Crystal, Space group, Functional, Enthalpy of formation [eV per atom]
SrSn2Sb2Te2, R-3m, ML-DFT-r2SCAN, -0.6